{"compound": "Li3Mg2Zr3SbO12", "space_group": "P-1", "method": "ML-r2SCAN meta-GGA", "static ε_r": 16.9}